Surrogate-model predictions

When Mo on interstitial sites [+3] in BeO [P63mc] (wurtzite) is calculated with ML-estimated r2SCAN, the activation energy for migration is 2.37 eV.

We ran ML-HSE06 on Hf(i) carrying total charge 0 in zinc-blende ZnTe and found that its activation energy for migration is 1.37 eV.